Machine-learning estimates, not calculations

When orthorhombic BaCu2Se2(100) with a hexagonal LaSeF(10-12) overlayer is calculated with estimated r²SCAN+rVV10, the interfacial work of separation is 1.51 J m-2.
We ran estimated r²SCAN+rVV10 on orthorhombic K2PtS2(011) with a monoclinic Co2Al9(011) overlayer (remark: this method failed a lab check: work of separation) and found that its interfacial work of separation is 0.71 J m-2.
We ran estimated r²SCAN+rVV10 on tetragonal BaAu2O4(110) with an orthorhombic Mo2C(010) overlayer (remark: this method failed a lab check: work of separation) and found that its interfacial work of separation is 3.21 J m-2.
We ran estimated r²SCAN+rVV10 on P63/mmc Be(0001) on P6/mmm TaB2(10-11) and found that its interfacial work of separation is 2.7 J m-2.
We ran estimated r²SCAN+rVV10 on hexagonal WC(10-10) with a cubic Ra(110) overlayer and found that its interfacial work of separation is 2.2 J m-2.
When cubic AlP(110) with a cubic Au(100) overlayer is calculated with estimated r²SCAN+rVV10 (remark: this method failed a lab check: work of separation), the interfacial work of separation is 1.59 J m-2.
When orthorhombic CaAg(001) with a cubic PrPt2(110) overlayer is calculated with estimated r²SCAN+rVV10, the interfacial work of separation is 2.28 J m-2.
We ran estimated r²SCAN+rVV10 on cubic BaSnO3(100) with a rhombohedral PtCoO2(11-20) overlayer (remark: this method failed a lab check: work of separation) and found that its interfacial work of separation is 2.03 J m-2.
When P-3m1 Ta2C(10-10) on P63/mmc Ru(0001) is calculated with estimated r²SCAN+rVV10, the interfacial work of separation is 6.01 J m-2.
We ran estimated r²SCAN+rVV10 on P21/c MoO2(010) on P63/mmc MoSe2(0001) (remark: this method failed a lab check: work of separation) and found that its interfacial work of separation is 0.31 J m-2.
We ran estimated r²SCAN+rVV10 on monoclinic LiTa3O8(010) with a cubic LuMg(100) overlayer (remark: this method failed a lab check: work of separation) and found that its interfacial work of separation is 2.5 J m-2.
We ran estimated r²SCAN+rVV10 on tetragonal Ba2HfS4(001) with a hexagonal ZrB2(11-20) overlayer (remark: this method failed a lab check: work of separation) and found that its interfacial work of separation is 1.26 J m-2.